None of the values below was calculated or measured; each is a machine-learned estimate of what the named method would yield. Some random noise has been added.

Estimated binding energy for an interstitial Fe atom adjacent to Zr at an interstitial site in monoclinic ZrO2 (remark: all defects neutral) (surrogate HSE06): -0.2 eV.
The surrogate HSE06 number for the pair binding energy (neutral charge states, negative if unbound) of one Li atom in place of a host Ga atom next to H substituting for P in GaP (F-43m) is 2.1 eV.
According to surrogate HSE06, the pair stabilization energy (energy saved by combining two neutral defects into a neutral complex) for an empty S lattice site and one Sr atom in place of a host Mo atom in adjacent positions in the monolayer MoS2 lattice equals 2.9 eV.
Using surrogate HSE06, we find that the neutral complex binding energy for the Ta interstitial directly beside Cd substituting for B in BN (F-43m) is 4.3 eV.
The pair binding energy obtained with surrogate HSE06 for the As-on-C substitution paired with substitutional Ge on the Si site at nearest-neighbour distance in 4H-SiC (remark: all defects neutral) is 0.68 eV.
The defect-pair binding energy that surrogate HSE06 assigns to the 1NN complex of Y on the Mo sublattice with the Se-on-S substitution in monolayer MoS2 (remark: all defects neutral) is about 0.2 eV.
In the surrogate HSE06 description of a complex of the Ru interstitial and a single Ru atom replacing La at nearest-neighbour separation in La2O3, the pair binding energy (neutral charge states, negative if unbound) is 2.42 eV.
In this work, the neutral-state binding energy for one Mg atom in place of a host Zn atom and a single S interstitial side by side in ZnS at the surrogate HSE06 level is 0.5 eV.
The surrogate HSE06 data give the neutral binding energy (referenced to the two isolated neutral defects, positive if pairing is favoured) for the first-neighbour pair formed by a single Nb atom replacing Be and the Fe-on-Be substitution in wurtzite BeO as 2.1 eV.
With exchange and correlation described by surrogate HSE06, the pair binding energy for a single Mn interstitial and an extra S atom between lattice sites on neighbouring sites in rock-salt MgO (remark: all defects neutral) is 5.7 eV.
Surrogate HSE06 | BAs (F-43m) with Te occupying one As site sitting right next to Te on the As sublattice | neutral-pair binding energy | about 0.4 eV
Estimated neutral complex binding energy for an extra W atom between lattice sites and a single Br atom replacing S in adjacent positions in the WS2 (P63/mmc) lattice (surrogate HSE06): -0.03 eV.
The predicted binding energy (neutral pair relative to its separate neutral parts, positive if bound) for the nearest-neighbour pair of a single N atom replacing Se and an extra F atom on the monolayer in monolayer MoSe2, using surrogate HSE06, is 1.9 eV.
Entry for substitutional W on the La site as a nearest neighbour of the N_i defect in hexagonal La2O3: surrogate HSE06 complex binding energy (sum of the two neutral formation energies minus that of the neutral pair) = about 3.2 eV.
The surrogate HSE06 number for the binding energy of crystalline InGaZnO4, with Ga and Zn ordered in rows containing substitutional Mn on the Ga site and the O vacancy as nearest neighbours (remark: all defects neutral) is about -0.31 eV.
Result for the first-neighbour pair formed by Sb at a site normally held by O and an interstitial F atom in HfSiO4, surrogate HSE06 level, neutral-pair binding energy (positive when the pair is more stable than its separate neutral parts): about 2.5 eV.
Density functional theory with surrogate HSE06 puts the binding energy (neutral pair relative to its separate neutral parts, positive if bound) for Ge on the Zn sublattice and an extra Zn atom between lattice sites side by side in wurtzite ZnO at -0.2 eV.
[surrogate HSE06] The pair dissociation energy (energy needed to split the neutral pair into isolated neutral defects) for the first-neighbour pair formed by a single Ti atom replacing W and an empty W lattice site in monolayer WS2 is about 0.5 eV.
